Estimated by a model fitted to DFT

## α-quartz SiO2, arsenic-for-silicon substitution adjacent to a lithium-for-silicon substitution (As_Si–Li_Si)
surrogate HSE06 results
binding energy (positive if they attract) (As_Si(-1) + Li_Si(-3) → As_Si–Li_Si(-4)): -1.42 eV

## Si-I, chlorine substitutional adjacent to an interstitial copper atom (Cl_Si–Cu_i)
ML-HSE06 results
binding energy (positive if they attract) (Cl_Si(0) + Cu_i(0) → Cl_Si–Cu_i(0)): 1.44 eV

## wurtzite GaN, beryllium-for-gallium substitution adjacent to a lutetium-for-gallium substitution (Be_Ga–Lu_Ga)
ML-predicted HSE06 results
binding energy (positive if they attract) (Be_Ga(0) + Lu_Ga(0) → Be_Ga–Lu_Ga(0)): 0.31 eV

## BN (No. 216), cadmium-for-boron substitution adjacent to a sulfur-for-nitrogen substitution (Cd_B–S_N)
ML-HSE06 results
binding energy (positive if they attract) (Cd_B(-1) + S_N(+1) → Cd_B–S_N(0)): 0.62 eV

## 2H-WSe2, lanthanum-for-tungsten substitution adjacent to a titanium-for-tungsten substitution (La_W–Ti_W)
ML-HSE06 results
binding energy (positive if they attract) (Fermi level at the valence band's top): 0.96 eV

## monoclinic ZrO2 (No. 14), copper-for-zirconium substitution adjacent to a tantalum-for-zirconium substitution (Cu_Zr–Ta_Zr)
ML-estimated HSE06 results
binding energy (positive if they attract) (Cu_Zr(0) + Ta_Zr(+1) → Cu_Zr–Ta_Zr(+1)): 0.21 eV

## bixbyite In2O3 (Ia-3), P on O's site next to W on In's site
ML-HSE06 results
binding energy (positive if they attract) (P_O(+5) + W_In(+3) → P_O–W_In(+8)): -3.75 eV

## wurtzite AlN, germanium-for-aluminum substitution adjacent to an interstitial iron atom (Ge_Al–Fe_i)
ML-predicted HSE06 results
binding energy (positive if they attract) (Fermi level at the conduction band's bottom): 0.85 eV